Estimated by a model fitted to DFT

Task: estimate the ML-estimated HSE06 result for Mg on Ga's site next to interstitial H in InGaZnO4 (P2/m) (an ordered alloy) (remark: shallow levels aren't counted).
Answer: ε(+1/0) measured down from the conduction band edge 2.91 eV

Q: What does ML-predicted HSE06 give for a vacancy on the La sublattice with interstitial C as its nearest neighbour in rhombohedral perovskite LaAlO3 (remark: shallow levels aren't counted)?
A: The energy of the -2/-3 transition below the conduction band bottom is 1.22 eV.

Q: What does ML-predicted HSE06 give for a Cl interstitial next to an extra, interstitial Cu atom in silicon (remark: shallow levels aren't counted)?
A: The E_C − ε(+1/0) is 0.44 eV.

Q: What does ML-HSE06 give for a C atom occupying a Si site next to Na at a Si site in alpha-quartz SiO2 (P3221) (remark: shallow levels aren't counted)?
A: The ε(0/-1) measured down from the conduction band edge is 5.64 eV.

Q: What does ML-estimated DFT-HSE06 give for a pair made of W incorporated on the Zr sublattice and interstitial vanadium in monoclinic zirconium oxide (P2₁/c, no. 14) (remark: shallow levels aren't counted)?
A: The transition level below conduction band (+3/+2) is 2.4 eV.

Q: What does ML-predicted HSE06 give for arsenic on the hafnium site next to lutetium at a hafnium site in polar orthorhombic HfO2 (Pca21) (remark: shallow levels aren't counted)?
A: The charge transition level (-2/-4) below the conduction band minimum is 1.08 eV.

Task: estimate the ML-estimated HSE06 result for Ag on Zr's site next to C on O's site in zircon, ZrSiO4 (remark: shallow levels aren't counted).
Answer: +3/+2 level below the conduction band minimum 4.72 eV

Q: What does estimated HSE06 give for a vacancy on the Y sublattice adjacent to Na at an interstitial site in C-type Y2O3 (remark: shallow levels aren't counted)?
A: The transition level below conduction band (+2/+1) is 5.11 eV.

Task: estimate the ML-predicted HSE06 result for C replacing a N atom paired with a Cu atom occupying a B site in bulk hexagonal BN (remark: shallow levels aren't counted).
Answer: transition level below conduction band (-2/-3) 0.58 eV

Task: estimate the ML-predicted HSE result for an arsenic-for-oxygen substitution neighboring an interstitial vanadium atom in rutile germanium dioxide (remark: shallow levels aren't counted).
Answer: transition level below conduction band (+2/+1) 1.29 eV

Q: What does estimated HSE06 give for a nearest-neighbor pair of an extra, interstitial nitrogen atom and a C_Zr substitution in HfZrO4 (Pc) (an ordered alloy) (remark: shallow levels aren't counted)?
A: The transition level below conduction band (+1/-1) is 2.85 eV.

Task: estimate the estimated HSE06 result for the Ca_Ga substitutional defect next to one Mn atom in place of a host Ga atom in β-Ga2O3 (remark: shallow levels aren't counted).
Answer: charge transition level (+1/0) below the conduction band minimum 3.17 eV

Q: What does surrogate HSE give for sulfur at the carbon position paired with vanadium at the carbon position in 4H-SiC (remark: shallow levels aren't counted)?
A: The trap depth E_c − E_t (3+/2+) is 2.04 eV.

Task: estimate the surrogate DFT-HSE06 result for scandium incorporated on the tin sublattice paired with interstitial vanadium in rutile SnO2 (remark: shallow levels aren't counted).
Answer: double donor level (+2/+1) below Ec 0.35 eV

Task: estimate the surrogate HSE06 result for the Cl_O-S_O pair in α-Al2O3 (remark: shallow levels aren't counted).
Answer: transition level below conduction band (+2/+1) 6.7 eV

Task: estimate the ML-estimated HSE06 result for a Cu interstitial beside Fe in place of one Ga atom in hexagonal GaN (remark: shallow levels aren't counted).
Answer: +1/0 transition level relative to the CBM (downward) 1.32 eV

Q: What does ML-estimated HSE06 give for Ge occupying one Zn site and the Cl_O substitutional defect on neighbouring sites in B4 ZnO (remark: shallow levels aren't counted)?
A: The +3/+1 thermodynamic level below the CBM is 0.82 eV.